A fitted model's guesses for possibly hypothetical materials.

ML-r2SCAN+rVV10 run on Pnma SrZrO₃(010)/Fd-3m ZnGa₂O₄(110) junction (remark: this method failed a lab check) finished: work of separation (WoS) = 1.7 J m-2
ML-r2SCAN+rVV10 run on a-SnO₂-Ga₂O₃-WO₃ (27.4 mol% Ga₂O₃ and 12.7 mol% WO₃, balance SnO₂) (remark: a learned potential made the glass) finished: material density = 6.2 g/cm^3
ML-r²SCAN run on Au₅MoP₄(1-12) slab (P-1) finished: r²SCAN adsorption energy of H = -0.4 eV
ML-r2SCAN+rVV10 run on PTaO₄ (I4₁md) finished: predicted Eg = 1.4 eV
ML-r2SCAN+rVV10 run on a-Hf₀.₆₆Al₀.₁₉La₀.₁₅O₁.₀₃N₀.₅₃ (remark: a learned potential made the glass) finished: ΔE_form = -2.9 eV/atom
ML-r²SCAN run on Y₃Ge (P2₁/m), neutral vacancy on the germanium sublattice, Ge-rich finished: defect formation enthalpy ΔHf = 3.3 eV
ML-GW (G0W0 from HSE06) run on CoTbO₃ (Pnma) (remark: 4f levels left out) finished: predicted Eg = 2.7 eV
ML-r²SCAN run on V₈Mg₂₄N₇ (Pm-3m) finished: B0 = 78 GPa
ML-r2SCAN+rVV10 run on amorphous Hf74B26 oxide (remark: a learned potential made the glass) finished: material density = 8.0 g/cm^3
ML-HSE run on ScKTe₂(101) slab (C2/m), from the bulk band edges finished: ionisation energy = 4.6 eV
ML-r²SCAN run on YSb contact to AlN(0001) finished: interfacial energy per unit area (γ_int) = 1.6 J m-2
ML-r²SCAN run on Cd2OSe (P3m1) finished: predicted Eg = 0.0 eV
ML-r2SCAN+rVV10 run on bilayer InTe (remark: this method failed a lab check) finished: reversible work of separation per unit interface area = 0.23 J m-2
ML-r2SCANh run on Tl₂Al₄Si₆O₂₁ (C2/c) finished: total (electronic + ionic) dielectric constant = 7
ML-r2SCAN+rVV10 run on ZnInF₅·7H₂O (P-1) finished: shear elastic modulus = 13 GPa
ML-r2SCAN with HSE06 band edges run on SrB₂S₄ (P2₁/c), beryllium incorporated on the boron sublattice, in the growth that favours it most (remark: further charges may be stable) finished: formation energy ΔEf with the Fermi level at the center of the bandgap = -0.3 eV
ML-r²SCAN run on NaTiO₄La(110) slab (Pnma) finished: specific surface energy = 0.9 J m-2
ML-HSE06 + SOC run on InAs0.5P0.5/In0.25Al0.75As on InP(001) (remark: this method failed a lab check) finished: conduction band offset of In₀.₂₅Al₀.₇₅As with respect to InAs₀.₅P₀.₅ = 0.8 eV
ML-HSE run on Ca2Mg(CO3)3 (Cc), (010) surface, from the bulk band edges finished: ionisation energy = 7.7 eV
ML-r2SCAN+rVV10 run on Ba₄S₃ (I-43d) finished: enthalpy of formation = -2.0 eV/atom
ML-r²SCAN run on ZrAl2NiPt8 (P-3m1) finished: enthalpy of formation = -0.8 eV/atom
ML-r2SCAN on a learned potential's paths run on Tb₂O₃ (P-42₁c), terbium diffusion via vacancies, ion charge: 3, path: the easiest finished: migration barrier = 2.3 eV
ML-r²SCAN run on Nb₂HfC₂(01-15) slab (R-3m) finished: vacuum work function = 4.1 eV
ML-HSE run on LiBaB3O6 (C2221) finished: predicted Eg = 6.5 eV
ML-GGA-PBEsol run on Ag₃Ca₃Si₂ (Pnma) finished: bulk resistivity at room temperature = 58 μΩ·cm
ML-r²SCAN run on CaScAs2 (Amm2) finished: shear elastic modulus = 41 GPa
ML-r²SCAN run on BiPbAg₂F₈ (P-1) finished: enthalpy of formation = -2.0 eV/atom
ML-r2SCAN with HSE06's shift run on a-Al₀.₇₈Zr₀.₁₃Sr₀.₀₉O₁.₃₉N₀.₀₉ (remark: a learned potential made the glass; this method failed a lab check) finished: predicted Tauc gap = 5.1 eV
ML-r2SCAN with HSE06's shift run on a-HfO₂-MgO (26 mol% MgO, balance HfO₂) (remark: a learned potential made the glass; this method failed a lab check) finished: predicted Tauc gap = 5.6 eV
ML-r²SCAN run on Au5Sn on BeTe(110) finished: interfacial energy per unit area (γ_int) = 0.5 J m-2
ML-r²SCAN run on Gd3SiO5N (Cmc21) finished: electron effective mass = 4 m0
ML-r²SCAN run on V₂Mg₂O₇(101) slab (P-1) finished: specific surface energy = 0.7 J m-2